Within ML-r²SCAN+rVV10, bilayer SnSb2Te4 (remark: this method failed a lab check) is found to have a work of separation of 0.326 J m⁻².
two-layer NbPdTe5 was studied in ML-r²SCAN+rVV10 (remark: this method failed a lab check), where its work of separation equals 0.357 J m⁻².
Within ML-r²SCAN+rVV10, bilayer CoTe3 (remark: this method failed a lab check) is found to have a work of separation of 0.643 J m⁻².
Within ML-r²SCAN+rVV10, two-layer ThRuBr4 (remark: this method failed a lab check) is found to have a work of separation of 0.224 J m⁻².
two-layer Mg3Fe2O5Br2 was studied in ML-r²SCAN+rVV10 (remark: this method failed a lab check), where its work of separation equals 0.284 J m⁻².
Within ML-r²SCAN+rVV10, two-layer CoAl2S4 (remark: this method failed a lab check) is found to have a work of separation of 0.293 J m⁻².
Within ML-r²SCAN+rVV10, two-layer Cd2WS4 (remark: this method failed a lab check) is found to have a work of separation of 0.346 J m⁻².
two-layer AcPS4 was studied in ML-r²SCAN+rVV10 (remark: this method failed a lab check), where its work of separation equals 0.248 J m⁻².
Within ML-r²SCAN+rVV10, two-layer Pt2GaSe3 (remark: this method failed a lab check) is found to have a work of separation of 0.501 J m⁻².
two-layer GaOBr was studied in ML-r²SCAN+rVV10 (remark: this method failed a lab check), where its work of separation equals 0.215 J m⁻².
Within ML-r²SCAN+rVV10, two-layer TaTe2 (remark: this method failed a lab check) is found to have a work of separation of 0.413 J m⁻².
Within ML-r²SCAN+rVV10, two-layer CrOCl (remark: this method failed a lab check) is found to have a work of separation of 0.238 J m⁻².
two-layer MnSeS3 was studied in ML-r²SCAN+rVV10 (remark: this method failed a lab check), where its work of separation equals 0.305 J m⁻².
Within ML-r²SCAN+rVV10, two-layer FePSe3 (remark: this method failed a lab check) is found to have a work of separation of 0.276 J m⁻².
Within ML-r²SCAN+rVV10, two-layer AlNH3F3 (remark: this method failed a lab check) is found to have a work of separation of 0.575 J m⁻².
two-layer ThTe2 was studied in ML-r²SCAN+rVV10 (remark: this method failed a lab check), where its work of separation equals 0.255 J m⁻².
Within ML-r²SCAN+rVV10, two-layer NbMnTe3 (remark: this method failed a lab check) is found to have a work of separation of 0.341 J m⁻².
Within ML-r²SCAN+rVV10, bilayer Sr2Ga2Te5 (remark: this method failed a lab check) is found to have a work of separation of 0.267 J m⁻².
two-layer SrI2 was studied in ML-r²SCAN+rVV10 (remark: this method failed a lab check), where its work of separation equals 0.180 J m⁻².
two-layer CoPtTe4 was studied in ML-r²SCAN+rVV10 (remark: this method failed a lab check), where its work of separation equals 0.720 J m⁻².
two-layer PdSeS was studied in ML-r²SCAN+rVV10 (remark: this method failed a lab check), where its work of separation equals 0.413 J m⁻².
two-layer AlTaS4 was studied in ML-r²SCAN+rVV10 (remark: this method failed a lab check), where its work of separation equals 0.276 J m⁻².
two-layer FeOCl was studied in ML-r²SCAN+rVV10 (remark: this method failed a lab check), where its work of separation equals 0.222 J m⁻².
bilayer Ta2PdSe7 was studied in ML-r²SCAN+rVV10 (remark: this method failed a lab check), where its work of separation equals 0.339 J m⁻².
two-layer HfSe3 was studied in ML-r²SCAN+rVV10 (remark: this method failed a lab check), where its work of separation equals 0.339 J m⁻².
bilayer ScAgSb2Se6 was studied in ML-r²SCAN+rVV10 (remark: this method failed a lab check), where its work of separation equals 0.327 J m⁻².
Within ML-r²SCAN+rVV10, two-layer MnI2 (remark: this method failed a lab check) is found to have a work of separation of 0.198 J m⁻².
two-layer MgPTe3 was studied in ML-r²SCAN+rVV10 (remark: this method failed a lab check), where its work of separation equals 0.247 J m⁻².
Within ML-r²SCAN+rVV10, bilayer BaB2I6 (remark: this method failed a lab check) is found to have a work of separation of 0.198 J m⁻².
two-layer Ta2Se3 was studied in ML-r²SCAN+rVV10 (remark: this method failed a lab check), where its work of separation equals 0.356 J m⁻².
two-layer NbNi2Te3 was studied in ML-r²SCAN+rVV10 (remark: this method failed a lab check), where its work of separation equals 0.357 J m⁻².
two-layer LuSI was studied in ML-r²SCAN+rVV10 (remark: this method failed a lab check), where its work of separation equals 0.221 J m⁻².